At the ML-r2SCAN meta-GGA level, a Pd/GaAs (001) Schottky junction shows a specific interfacial energy of -1.3 J/m^2.